Predictions of a model fitted to DFT for possibly hypothetical materials (not first-principles results)

We ran ML-r²SCAN on the monoclinic Na3AgH2PbF5(001) surface in P21/c and found that its ionization potential is 5.02 eV.
We ran ML-r²SCAN on tetragonal Ca2PtCu3Ga4 in P-4m2 and found that its ΔEf is -0.48 eV per atom.
When olivine Mg2GeO4 is calculated with ML-r2SCAN0, the clamped-ion dielectric permittivity ε(∞) is 2.79.
We ran ML-r2SCAN+rVV10 on 2L-LuBiTe3 (remark: this method failed a lab check) and found that its interfacial work of separation is 0.283 J m⁻².
When orthorhombic Ba3Mg2Zn3 in Cmmm is calculated with ML-r²SCAN, the estimated bandgap is 0.00 eV.
We ran ML-HSE06 + SOC on the Cd0.5625Zn0.4375Se/InP heterojunction, coherently strained to (110)-oriented Ge (remark: this method failed a lab check) and found that its CBO (InP relative to Zn0.4375Cd0.5625Se) is 0.15 eV.
When the HfSiO4(101)–K(110) interface is calculated with ML-r2SCAN+rVV10 (remark: this method failed a lab check), the ideal work of separation (W_sep) is 0.88 J m⁻².
When N on S's site in WMoS4 in P-3m1 (in the growth that favours it most) is calculated with ML-r2SCAN+rVV10 with HSE06 band edges (remark: further charges may be stable), the defect formation energy at mid-gap is 1.03 eV.
We ran ML-r2SCAN+rVV10 on a film of cubic GaSb(110) on hexagonal ZnS(10-10) [4H polytype] (remark: this method failed a lab check) and found that its separation work is 0.44 J m⁻².
We ran ML-HSE06 + SOC on the Cd0.5625Zn0.4375Se/MgSe heterojunction, coherently strained to (110)-oriented InP (remark: this method failed a lab check) and found that its CBO (MgSe relative to Zn0.4375Cd0.5625Se) is 1.00 eV.
We ran ML-HSE06 on trigonal Pr2S2Se in P-3m1 (remark: 4f levels left out) and found that its estimated bandgap is 2.47 eV.
When the triclinic Ge12PN7O12(001) surface in P-1 (from the bulk band edges) is calculated with ML-HSE06, the ionization potential is 7.58 eV.
When the In0.75Ga0.25As0.875Sb0.125/GaSb0.5625As0.4375 heterojunction, coherently strained to (001)-oriented In0.375Al0.625As is calculated with ML-HSE06 + SOC (remark: this method failed a lab check), the VBO (In0.75Ga0.25As0.875Sb0.125 relative to GaAs0.4375Sb0.5625) is -0.19 eV.
We ran ML-HSE06 on the orthorhombic Sr2YInSe5(010) surface in Cmc21 (from the bulk band edges) and found that its ionization potential is 6.51 eV.
When orthorhombic Ti3LiN in Cmcm is calculated with ML-r²SCAN, the plasma energy ħω_p is 2.75 eV.
When rhombohedral Cs2O in R-3m is calculated with ML-r2SCAN+rVV10, the mh* is 3.00 m_0.